Estimates for ideal, clean interfaces

## R-3m Bi(0001) on Fd-3m YRh2(100)
surrogate r2SCAN+rVV10 results
separation work: 2.02 J/m²

## film of hcp Os(0001) on tetragonal LaCuOSe(100)
surrogate r2SCAN+rVV10 results
remark: this method failed a lab check: work of separation
separation work: 1.88 J/m²

## film of tetragonal WO3(001) on orthorhombic Ba3P4(110)
surrogate r2SCAN+rVV10 results
separation work: 1.02 J/m²

## film of orthorhombic IrGe(001) on cubic RbBr(100)
surrogate r2SCAN+rVV10 results
remark: this method failed a lab check: work of separation
separation work: 0.37 J/m²

## film of cubic CdF2(111) on hexagonal Na3P(10-10)
surrogate r2SCAN+rVV10 results
separation work: 0.92 J/m²

## film of orthorhombic MgB4(101) on palmierite-type Sr3V2O8(01-12)
surrogate r2SCAN+rVV10 results
separation work: 1.36 J/m²

## film of TaN(10-10) (P-6m2) on anti-ThCr2Si2-type Gd2BiO2(101)
surrogate r2SCAN+rVV10 results
separation work: 1.12 J/m²

## film of cubic Co2MnSi(110) on orthorhombic Ir2Si(100)
surrogate r2SCAN+rVV10 results
separation work: 4.06 J/m²

## film of tetragonal ZnSiAs2(110) on tetragonal TlInSe2(110)
surrogate r2SCAN+rVV10 results
separation work: 1.06 J/m²

## Pm-3m YMg(111) on Fd-3m HfW2(111)
surrogate r2SCAN+rVV10 results
separation work: 4.29 J/m²

## Cmcm NbB(001) on I-4 BAsO4(100)
surrogate r2SCAN+rVV10 results
remark: this method failed a lab check: work of separation
separation work: 2.55 J/m²

## R-3m NaYS2(0001) on Fm-3m Rb2SnCl6(111)
surrogate r2SCAN+rVV10 results
separation work: 0.37 J/m²

## P-6m2 NbN(10-10) on I41md TaAs(103)
surrogate r2SCAN+rVV10 results
separation work: 1.06 J/m²

## film of tetragonal HfO2(100) on tetragonal BiOBr(001)
surrogate r2SCAN+rVV10 results
separation work: 0.31 J/m²

## film of hexagonal Mg(10-10) on cubic GaSb(100)
surrogate r2SCAN+rVV10 results
remark: this method failed a lab check: work of separation
separation work: 1.13 J/m²

## LaGaO3(120) (orthorhombic perovskite structure) with a Fe(110) overlayer
surrogate r2SCAN+rVV10 results
remark: this method failed a lab check: a work of adhesion's change between two substrates
ideal work of separation (W_sep): 1.65 J/m²

## Pm-3m TbMg(110) on P42/mnm TiO2(110)
surrogate r2SCAN+rVV10 results
remark: this method failed a lab check: work of separation
separation work: 2.85 J/m²

## Fm-3m HoS(100) on Im-3m Ir3Ge7(100)
surrogate r2SCAN+rVV10 results
separation work: 1.71 J/m²

## film of hexagonal Ru(10-10) on α-MoB(001)
surrogate r2SCAN+rVV10 results
separation work: 5.32 J/m²

## HfC(110) (rock salt structure) with a La(111) overlayer
surrogate r2SCAN+rVV10 results
remark: this method has passed no lab check, and failed one on pairs that react
ideal work of separation (W_sep): 3.72 J/m²

## P-31c Ti3O(0001) on P-3m1 BaMg2P2(0001)
surrogate r2SCAN+rVV10 results
remark: this method failed a lab check: work of separation
separation work: 1.89 J/m²

## Fm-3m LaBi(100) on I4/mmm Ba2ZnN2(001)
surrogate r2SCAN+rVV10 results
remark: this method failed a lab check: work of separation
separation work: 0.65 J/m²

## film of hexagonal CrSi2(10-10) on cubic SrSe(100)
surrogate r2SCAN+rVV10 results
separation work: 1.01 J/m²

## film of rhombohedral RbErS2(10-14) on hexagonal WSe2(0001)
surrogate r2SCAN+rVV10 results
separation work: 0.33 J/m²

## film of hexagonal Cd(0001) on Chevrel-phase Mo3Te4(10-11)
surrogate r2SCAN+rVV10 results
separation work: 0.71 J/m²

## film of chalcopyrite MgGeAs2(100) on cubic RbAu(100)
surrogate r2SCAN+rVV10 results
separation work: 1.2 J/m²

## film of double perovskite Ca3WO6(001) on orthorhombic Sb2Se3(100)
surrogate r2SCAN+rVV10 results
separation work: 0.59 J/m²

## film of CsCl-type LiTl(100) on L12 HfIr3(111)
surrogate r2SCAN+rVV10 results
separation work: 2.57 J/m²

## film of rhombohedral PdCoO2(01-15) on C15 MgCu2(100)
surrogate r2SCAN+rVV10 results
separation work: 3.12 J/m²

## film of α-Ga(100) on trigonal La2O3(0001)
surrogate r2SCAN+rVV10 results
remark: this method failed a lab check: work of separation
separation work: 0.68 J/m²

## film of hexagonal Mo2GaC(0001) on tetragonal Zr2Si(101)
surrogate r2SCAN+rVV10 results
separation work: 4.34 J/m²

## film of orthorhombic Pd3S(001) on tetragonal CoPt(101)
surrogate r2SCAN+rVV10 results
separation work: 2.58 J/m²